Calculated results with some random noise added

beta-Ga2O3 (space group C2/m, no. 12), (Mg_Ga + Ca_Ga) complex by approximate HSE06 (remark: the host may rearrange around Ca_Ga–Mg_Ga(+1)) -> (+/0) donor level above the valence band 0.12 eV
Si, (Ga_Si + Au_Si) complex by approximate HSE06 -> (-/2-) double acceptor level above the valence band 1.44 eV
HfSiO4 (space group I4_1/amd, no. 141), (N_O + B_Si) complex by approximate HSE06 (remark: B_Si–N_O(+1) has rearranged away from the named sites) -> (3+/+) transition level above the valence band 1.89 eV
A-type La2O3, (O_i + Zr_La) complex by approximate HSE06 (remark: the host may rearrange around Zr_La–O_i(-3)) -> (-/3-) transition level above the valence band 5.72 eV
low quartz (SiO2), point defect V_O by approximate HSE06 -> (0/-) acceptor level above the valence band 8.09 eV
4H-SiC (space group P63mc), O on C's site next to a vacancy of C by approximate HSE06 -> (2+/+) double donor level above the valence band 1.54 eV
alpha-Al2O3, (La_Al + C_Al) complex by approximate HSE06 (remark: C_Al–La_Al(-4) has rearranged away from the named sites; the host may rearrange around C_Al–La_Al(-4); C_Al–La_Al(-4) may not be converged; C_Al–La_Al(-5) can rearrange into a lower defect; C_Al–La_Al(-5) has rearranged away from the named sites; the host may rearrange around C_Al–La_Al(-5); C_Al–La_Al(-5) may not be converged) -> (4-/5-) transition level above the valence band 6.7 eV
monoclinic ZrO2 (space group P2_1/c, no. 14), (Nb_Zr + C_O) complex by approximate HSE06 (remark: C_O–Nb_Zr(+7) may not be converged; the host may rearrange around C_O–Nb_Zr(+5); C_O–Nb_Zr(+5) may not be converged) -> (7+/5+) transition level above the valence band 2.5 eV
rutile GeO2 (space group P42/mnm), Al on Ge's site next to Si on Ge's site by approximate HSE06 -> (0/-) acceptor level above the valence band 0.51 eV
cubic Y2O3, (O_i + Hf_Y) complex by approximate HSE06 -> (-/2-) double acceptor level above the valence band 5.5 eV
cubic BAs, (V_B + Si_B) complex by approximate HSE06 -> (+/0) donor level above the valence band 0.4 eV
anatase (TiO2), (Mg_Ti + Mg_Ti) complex by approximate HSE06 (remark: the host may rearrange around Mg_Ti–Mg_Ti(0); the host may rearrange around Mg_Ti–Mg_Ti(-1)) -> (0/-) acceptor level above the valence band 0.55 eV
o-HfO2 (space group Pca2_1, no. 29), (Ta_Hf + N_O) complex by approximate HSE06 -> (4+/3+) transition level above the valence band 0.91 eV
HfZrO4 (space group Pc, no. 7), (H_i + Mg_Hf) complex, ordered alloy by approximate HSE06 (remark: the host may rearrange around Mg_Hf–H_i(+2); a lower state of Mg_Hf–H_i(+2) may be missing; the host may rearrange around Mg_Hf–H_i(+1)) -> (2+/+) double donor level above the valence band 0.71 eV
AlN, (Mg_Al + Ga_Al) complex by approximate HSE06 -> (0/-) acceptor level above the valence band 1.16 eV
cubic Sc2O3, (V_O + N_O) complex by approximate HSE06 -> (0/-) acceptor level above the valence band 4.47 eV